Surrogate-model predictions

According to ML-estimated r2SCAN+rVV10, the Ru(0001)/MgB₇(011) interface (remark: this method failed a lab check: work of separation) has a work of separation of 4 J/m^2.